ML estimates for known or invented materials (not first-principles results):

We ran ML-r2SCAN+rVV10 with HSE06 band edges on an OsAl2 (001) [I4/mmm]/HfO2 (001) [P42/nmc] junction and found that its valence band offset (OsAl2 relative to HfO2) is 4.2 eV.
When 4H SiC(0001)A on R-3m RbHoSe2(11-20), fit 2 is calculated with ML-r2SCAN+rVV10 with HSE06 band edges (remark: 4f levels left out), the valence band offset (SiC relative to RbHoSe2) is 0.1 eV.
We ran ML-r2SCAN+rVV10 with HSE06 band edges on a Ba2CaWO6 (101) [I4/m]/SiO2 (101) [P41212] junction and found that its valence band offset (Ba2CaWO6 relative to SiO2) is 2.8 eV.
We ran ML-r2SCAN+rVV10 with HSE06 band edges on a NaCl (100) [Fm-3m]/KO (111) [Cmce] junction and found that its valence band offset (NaCl relative to KO) is -3.7 eV.
When a MgH2 (100) [P42/mnm]/BaAu2P4 (001) [Fddd] junction is calculated with ML-r2SCAN+rVV10 with HSE06 band edges, the valence band offset (MgH2 relative to BaAu2P4) is -2.5 eV.
When a SrSe (100) [Fm-3m]/MgGeAs2 (110) [I-42d] junction, lattice match 2 is calculated with ML-r2SCAN+rVV10 with HSE06 band edges, the valence band offset (SrSe relative to MgGeAs2) is -0.7 eV.
When an InAs (110) [F-43m]/GeO2 (110) [P42/mnm] junction, lattice match 2 is calculated with ML-r2SCAN+rVV10 with HSE06 band edges, the valence band offset (InAs relative to GeO2) is 2.8 eV.
We ran ML-r2SCAN+rVV10 with HSE06 band edges on a Gd2O3 (110) [Ia-3]/SiO2 (10-10) [P3221] junction (remark: 4f levels left out) and found that its valence band offset (Gd2O3 relative to SiO2) is 1.1 eV.
When Fmmm Cs2P3(111) on R-3m CaCN2(01-12), fit 2 is calculated with ML-r2SCAN+rVV10 with HSE06 band edges, the valence band offset (Cs2P3 relative to CaCN2) is 2.3 eV.
We ran ML-r2SCAN+rVV10 with HSE06 band edges on a LiF (100) [Fm-3m]/MgI2 (0001) [P-3m1] junction and found that its valence band offset (LiF relative to MgI2) is -2.9 eV.
When a CuBSe2 (101) [I-42d]/La2TiO5 (001) [Pnma] junction is calculated with ML-r2SCAN+rVV10 with HSE06 band edges, the valence band offset (CuBSe2 relative to La2TiO5) is 2.3 eV.
When a KNiF3 (100) [Pm-3m]/RuAl2 (101) [Fddd] junction is calculated with ML-r2SCAN+rVV10 with HSE06 band edges, the valence band offset (KNiF3 relative to RuAl2) is -4.1 eV.
We ran ML-r2SCAN+rVV10 with HSE06 band edges on F-43m GaAs(110) on P63/mmc BN(0001) and found that its valence band offset (GaAs relative to BN) is 1.6 eV.
We ran ML-r2SCAN+rVV10 with HSE06 band edges on a KPrTe2 (10-14) [R-3m]/La2O2Te (103) [I4/mmm] junction (remark: 4f levels left out) and found that its valence band offset (KPrTe2 relative to La2O2Te) is 0.1 eV.
When Fm-3m PbSe(110) on Pm-3m Ca3BiN(110) is calculated with ML-r2SCAN+rVV10 with HSE06 band edges, the valence band offset (PbSe relative to Ca3BiN) is -1.1 eV.
When Pnma GdGaO3(100) on Pa-3 MgTe2(100) is calculated with ML-r2SCAN+rVV10 with HSE06 band edges (remark: 4f levels left out), the valence band offset (GdGaO3 relative to MgTe2) is -3.1 eV.
We ran ML-r2SCAN+rVV10 with HSE06 band edges on Fm-3m BaTe(100) on F-43m BeS(100) and found that its valence band offset (BaTe relative to BeS) is 0.9 eV.
We ran ML-r2SCAN+rVV10 with HSE06 band edges on R-3m RbHoSe2(10-11) on C2/c Y2SiO5(11-1) (remark: 4f levels left out) and found that its valence band offset (RbHoSe2 relative to Y2SiO5) is 2.5 eV.
We ran ML-r2SCAN+rVV10 with HSE06 band edges on Fm-3m NaF(100) on I-42d CuPN2(100) and found that its valence band offset (NaF relative to CuPN2) is -3.1 eV.
When a KI (100) [Fm-3m]/AlInAs2 (112) [P-4m2] [zincblende (110)] junction is calculated with ML-r2SCAN+rVV10 with HSE06 band edges, the valence band offset (KI relative to AlInAs2) is -1.6 eV.
We ran ML-r2SCAN+rVV10 with HSE06 band edges on an AgAlTe2 (101) [I-42d]/CuAlSe2 (110) [I-42d] junction and found that its valence band offset (AgAlTe2 relative to CuAlSe2) is 0.3 eV.
When P63mc GaN(10-10) on Pnma Ca2GeO4(100) is calculated with ML-r2SCAN+rVV10 with HSE06 band edges, the valence band offset (GaN relative to Ca2GeO4) is 1.7 eV.
We ran ML-r2SCAN+rVV10 with HSE06 band edges on P63/mmc WSe2(0001) on F-43m DyNiSb(110) (remark: 4f levels left out) and found that its valence band offset (WSe2 relative to DyNiSb) is -0.8 eV.
We ran ML-r2SCAN+rVV10 with HSE06 band edges on a BN (110) [F-43m]/Si3Ge (112) [P-4m2] [diamond structure (110)] junction and found that its valence band offset (BN relative to Si3Ge) is -2.6 eV.